Estimated by a model fitted to DFT

baddeleyite-type HfO2, Be_i-O_i complex; ML-predicted HSE; E_b (energy cost of separating the pair) for Be_i[2+] + O_i[0] → (Be_i-O_i)[2+]: 0.2 eV
3C-SiC, B_Si-Ni_i complex; surrogate HSE (remark: shallow levels aren't counted); charge-state transition level (0/+) referenced to the VBM: 0.74 eV